Learned estimates of DFT results for known or invented materials

amorphous Ta2O5-HfO2-BaO (molar ratio 32.5:60.9:6.6) by ML-r2SCAN with HSE06's shift (remark: a learned potential made the glass; this method failed a lab check) => estimated Tauc gap 4.87 eV
In0.5Al0.1875Ga0.3125As/In0.875Ga0.125P interface on InP(001) by ML-HSE06 with spin–orbit coupling (remark: this method failed a lab check) => electron barrier from the first layer into the second 0.14 eV
P213 PtAl(111)/R-3m CuFeO2(01-12) Schottky contact by ML-r2SCAN+rVV10 with HSE06 band edges (remark: this method failed a lab check) => electron barrier 0.82 eV
K2LaTe4Y in P2/m by ML-r2SCAN+rVV10 => estimated band gap 1.68 eV
Ca3LiMg3S7SeY in Pm, at 300 K by ML-r2SCAN => isotopically pure lattice thermal conductivity 3.7 W/(m K)
Ag3CrF6 in C2/c by ML-r2SCAN and HSE06 => static dielectric constant 7.5
C6H4N4O3Zn in P21/c by ML-r2SCAN+U => hole mass 8.1 m_e
(0001)-oriented GaO2V surface in R-3m by ML-r2SCAN => surface energy 0.55 J/m2